| Compound | Symmetry | System | Theory | Remark | Result |
|---|---|---|---|---|---|
| amorphous Si56Sr19B13Y12 oxynitride with 85% N | - | - | ML-r2SCAN+rVV10 | a learned potential made the glass | E 135 GPa |
| ZnLi2GeS4 | I-4, no. 82 | one lithium and one zinc atom with their lattice sites swapped, charge: 0 | ML-DFT (r2SCAN) | - | total energy change on exchanging the positions of two nearby atoms 0.6 eV |
| AlGaN2(10-10) with a Gd3Si5 overlayer | - | - | ML-DFT (r2SCAN) | - | energy per unit interface area 0.6 J m-2 |
| BeGeSb2 | I-42d, no. 122 | - | ML-DFT (r2SCAN) | - | isotopically pure average lattice thermal conductivity at 300 K (r2SCAN, BTE) 41 W/m-K |
| GaCs3PAs(010) surface | Ima2, no. 46 | - | ML-r2SCAN+rVV10 | - | E_vac − E_VBM 1.7 eV |
| GaYTe3(001) surface | P21/c, no. 14 | - | ML-DFT (r2SCAN) | - | E_vac − E_VBM 5.5 eV |
| Ge4SSe3 | R3m | (11-20) surface, from the bulk band edges | ML-hybrid DFT (HSE06) | - | E_vac − E_VBM 4.8 eV |
| Rh9Ru9Sn10Y8 | Imm2, no. 44 | - | ML-DFT (r2SCAN) | - | intraband plasma frequency 2.0 eV |
| MgGeO3 | Cmcm | interstitial H | an ML model of the study of a defect (r2SCAN, against HSE06's band edges) | further charges may be stable | defect formation energy at mid-gap under the most favorable growth conditions 0.6 eV |
| MoCu2O3 | C2/m, no. 12 | neutral missing O atom, O-rich limit | ML-DFT (r2SCAN) | - | energy of formation 4.0 eV |
| Pna21 MgSiN2(120)/F-43m BP(110) heterojunction | - | - | ML-r2SCAN+rVV10 with HSE06 band edges | - | valence band step from BP to MgSiN2 -2.0 eV |
| Sr3Ca3La3Re3N14 | C2/m | - | ML-DFT (r2SCAN) | without LO-TO splitting | highest-frequency Γ mode without LO–TO splitting 954 cm⁻¹ |